Surrogate-model predictions

estimated HSE06 gives substitutional Sn on the Ga sublattice next to Te in place of one O atom in monoclinic Ga2O3 (remark: shallow levels aren't counted) a ε(+5/+3) − E_V of 0.54 eV.
surrogate HSE06 gives a single Ga atom replacing In paired with As occupying one O site at nearest-neighbour distance in bixbyite In2O3 (Ia-3) (remark: shallow levels aren't counted) a ε(+5/+3) above the valence band maximum of 1.1 eV.
surrogate HSE06 predicts that one Sc atom in place of a host Hf atom with substitutional Nb on the Hf site as its nearest neighbour in HfSiO4 (I41/amd) has a binding energy, neutral complex from neutral partners of 3.6 eV.
surrogate r2SCAN gives Zr migration by the vacancy mechanism in TiC (Fm-3m) (rock-salt, on Ti's site, paired with a vacancy of Ti) a migration barrier of 5.16 eV.
estimated HSE06 predicts that Mg on Hf's site next to Sb on Hf's site in HfZrO4 (Pc) (an ordered alloy) has a fixed-charge binding energy for Mg_Hf(-2) + Sb_Hf(-1) → Mg_Hf–Sb_Hf(-3) of -0.04 eV.
ML-estimated HSE06 gives the Al_Ge-Zn_Ge complex in zinc-blende SiGe (F-43m) (an ordered alloy) (remark: shallow levels aren't counted) a transition level above valence band (-1/-2) of 0.2 eV.
ML-HSE06 predicts that O substituting for N paired with a Mn atom at an interstitial site in wurtzite GaN has a Fermi-level-dependent binding energy at mid-gap of -0.62 eV.
ML-estimated HSE06 gives the Na_Hf-O_i complex in monoclinic HfO2 (P21/c) a binding energy for Na_Hf(-1) + O_i(+1) → Na_Hf–O_i(0) of 1.81 eV.